{"formula": "ordered RaTe0.75S0.25", "sg": "Pmm2, no. 25", "xc": "ML-DFT-HSE06", "electronic permittivity": 4.9}
{"formula": "ordered Mg2Si0.5Ge0.5", "sg": "P4/n, no. 85", "xc": "ML-DFT-HSE06", "estimated band gap [eV]": 0.5}
{"formula": "BiSn7", "sg": "P-43m", "case": "(331) surface", "xc": "ML-DFT-r2SCAN", "surface energy [J/m2]": 0.6}
{"formula": "Hf4NbC4Cl", "sg": "C2/m, no. 12", "xc": "ML-DFT-r2SCAN", "shear modulus [GPa]": 120}
{"formula": "AgCO2", "sg": "P21/c", "xc": "ML-DFT-HSE06", "electronic permittivity": 3.4}
{"formula": "interface of In0.4375Ga0.5625As0.6875P0.3125 with Al0.5In0.5P grown on GaP(110)", "xc": "ML-HSE06+SOC", "remark": "this method failed a lab check", "electron barrier from the first layer into the second [eV]": 0.0}
{"formula": "YInO3", "sg": "P63cm", "case": "(10-10) surface", "xc": "ML-DFT-r2SCAN", "surface energy [J/m2]": 1.2}
{"formula": "MnLaIr4", "sg": "F-43m, no. 216", "xc": "ML-DFT-r2SCAN", "bulk modulus [GPa]": 210}